Values estimated by a neural network (not calculations)

- BaRb2P2O6(22-1) surface (#12), from the bulk band edges: ML-r2SCAN meta-GGA IP 5.36 eV
- Pd3GeSe4(121) surface (#84), from the bulk band edges: ML-r2SCAN meta-GGA IP 5.62 eV
- Lu2O3 (R-3c), (11-26) surface, from the bulk band edges: ML-HSE06 hybrid DFT IP 6.14 eV
- TiFeBiPbO6(0001) surface (#146), from the bulk band edges: ML-HSE06 hybrid DFT IP 5.37 eV